Approximate values: calculated results with some random noise added.

The approximate HSE E_bind (neutral pair from neutral constituents, positive if bound) for a nearest-neighbor B_Al–Zr_Al pair in 2H-aluminum nitride is 0.32 eV.
Applied to a nearest-neighbor La_Hf–Si_Hf pair in zircon-type hafnium silicate, approximate HSE gives the E_bind (neutral pair from neutral constituents, positive if bound) as about 0.20 eV.
The approximate r2SCAN+rVV10 with HSE06 band edges number for the barrier height for holes going from the film to the substrate of the Ba2In2O5(100) [Ima2]/KMnF3(100) [Pm-3m] heterointerface is about 0.93 eV.
Turning to Si on Hf's site next to Sr on Hf's site in HfZrO4 (Pc, an ordered alloy) (remark: the host may rearrange around Si_Hf–Sr_Hf(0)), the approximate PBE0 E_bind (Si_Hf⁰ + Sr_Hf⁰ ⇌ (Si_Hf–Sr_Hf)⁰, positive if bound) amounts to 2.15 eV.
What does approximate r²SCAN give for the metastable (+/0) donor level above the valence band of a nearest-neighbor Sn_Si–H_i pair in diamond cubic silicon? about 0.89 eV.
For reference, the approximate HSE E_bind (neutral pair from neutral constituents, positive if bound) for a nearest-neighbor Ga_Hf–W_Hf pair in ordered Hf0.5Zr0.5O2 (Pc, #7, chemically ordered alloy) (remark: a level of Ga_Hf–W_Hf may be missing) is 2.79 eV.
Our approximate r²SCAN estimate of the minimum segregation energy for W alloyed with Bi (T = 600 K) is -3.04 eV.
The entry for interstitial B diffusion in zirconium silicate (I41/amd, #141, zircon-type, singly negative) records the approximate HSE 3D migration energy barrier Em as 1.60 eV.
We consider H in Au at 500 K, for which the approximate r²SCAN Gibbs free energy of grain boundary segregation is -0.34 eV.
Using approximate r2SCAN (VASP, relaxed), we find that the electron injection barrier shift for Al substituting for Si in plane 3 (site 1, 4 Si neighbors) at the a-Ti0.50Si0.50/Si interface, sample 4 is 0.6 eV.
With the approximate HSE06 + spin-orbit coupling functional, the barrier height for holes going from the first layer to the second layer for In0.9375Al0.0625As0.5P0.5/Ga0.75In0.25As on InP(001) works out to about -0.02 eV.
Checked the approximate r²SCAN E(impurity at interface) − E(impurity in bulk Si) for the Si0.75Ge0.25/Si(001) heterostructure with an interfacial Ge or Si atom replaced by Al (1.69 × 10¹⁴ atoms per square centimeter) (remark: the alloy is an ordered stand-in) and got -0.19 eV.
At the approximate r²SCAN level, the relative energy of the most stable configuration found at 3.53 Å separation (q = +1, closest pair set to zero) for a nearest-neighbor Al_Ga–F_O pair in β-gallium(III) oxide is 0.24 eV.
Note on the Mn–vacancy pair moving on the Ag sublattice in silver (Fm-3m, #225, fcc): impurity-vacancy binding energy (positive for attraction) with approximate r²SCAN is about 0.05 eV.
At the approximate r²SCAN level, the Qd for the vanadium–vacancy pair moving on the Rh sublattice in rhodium metal (Fm-3m, #225, fcc) is about 3.39 eV.
The E_bind (EF at the VBM, positive if bound) that approximate HSE assigns to a nearest-neighbor Fe_Ga–Ga_i pair in α-gallium nitride (remark: Fe_Ga–Ga_i(+3) has rearranged away from the named sites) is about 1.49 eV.
Estimated (+/-) transition level above the valence band for P on Si's site in Si2N2O (Cmc21) (approximate HSE): about 4.36 eV.
